crystal & theory & valence band lineup (AgCoO$_2$ measured from InP) [eV] \\
\hline
film of AgCoO$_2$(10$\bar{1}$0) on InP(110) & ML-r²SCAN+rVV10 with HSE06 band edges & -0.79 \\